These calculated values have been blurred a little, so none is exact.

Applied to 1L-Cu2WS4/1L-phosphorene (remark: this method failed a lab check: barrier for holes), approximate r2SCAN+rVV10 with HSE06 band edges gives the hole barrier from the lower sheet into the upper as 0.96 eV.
Within approximate r2SCAN+rVV10 with HSE06 band edges, the hole barrier from the lower sheet into the upper for 1L-BiOCl/1L-GaS (remark: this method failed a lab check: barrier for holes) comes to about 1.41 eV.
In the case of 1L-InSe/1L-GaSe (remark: this method failed a lab check: barrier for holes), the hole barrier from the lower sheet into the upper from approximate r2SCAN+rVV10 with HSE06 band edges is about 0.17 eV.
In approximate r2SCAN+rVV10 with HSE06 band edges, the hole barrier from the lower sheet into the upper associated with 1L-PtSeS/1L-PdSe2 (remark: this method failed a lab check: barrier for holes) is 0.84 eV.
System: 1L-WSeTe/1L-WSSe (remark: this method failed a lab check: barrier for holes); functional: approximate r2SCAN+rVV10 with HSE06 band edges; hole barrier from the lower sheet into the upper: about -0.50 eV.
